Surrogate-model predictions

Task: estimate the surrogate r²SCAN+rVV10 result for P63/mmc La(0001) on I4/mmm TaNi2(001).
Answer: work of separation 3.6 J/m²